1. Cs2Ca6Th3Cd2Te15 in P21/m: ML-DFT (r2SCAN) longitudinal wave speed c$_L$ 2.95 km s⁻¹
2. Ca-Ni-Pd-Pt compound Ca$_2$NiPdPt in P4/mmm: ML-DFT (r2SCAN) interband ε$_2$ at 0.75 eV 42.7
3. Ti-Mn-Ni-Bi compound TiMn$_2$NiBi$_2$ in Pmc2$_1$: ML-DFT (r2SCAN) plasma frequency along the direction where it is lowest 1.37 eV
4. K3Rb3V4Cr4F26 in C2/c: ML-DFT (r2SCAN) vibrational free energy at 200 K 31.3 meV/atom
5. Al$_2$GeBr$_8$ in C2/m: ML-r2SCAN+rVV10 shifted to the HSE06 gap ideal solar cell efficiency for a 0.5 μm thick absorber with direct absorption only 0.0 %
6. Ag$_4$Sb$_2$Te$_5$Se$_5$ in I4/mmm: ML-r2SCAN+rVV10 interband ε$_2$ at 3 eV 9.7
7. Ir-Pd-Mg compound IrPd$_3$Mg$_4$ in P4/mmm: ML-DFT (r2SCAN) L* 82.8
8. Ca-Ni-In compound Ca$_4$Ni$_2$In$_5$ in P2/m: ML-DFT (r2SCAN) 400–700 nm absorption cross section per volume of a sphere in water in the small-particle limit 24.2 μm²/μm³
9. radium magnesium vanadium fluoride (RaMgVF$_6$) in P-31c: ML-r2SCAN+U and HSE06 IR intensity of the most intense mode 728 km/mol
10. calcium antimonide in P-3m1, at 300 K: ML-r2SCAN+rVV10 thermal diffusivity of the lattice 1.71 mm²/s
11. HfB$_2$O$_5$ in P3$_1$21: ML-DFT (r2SCAN) atomization energy per atom 7.07 eV/atom
12. Zr(PO$_4$)F in C2/c, at 300 K: ML-DFT (r2SCAN) volumetric heat capacity at constant volume 2.06 MJ/(m³ K)